Output of a DFT surrogate for materials that may not exist (not calculations):

Crystal & Symmetry & Method & Compression modulus [GPa] \\
\hline
calcium chromium selenide CaCr$_2$Se$_4$ & C2/m & ML-r2SCAN & 55 \\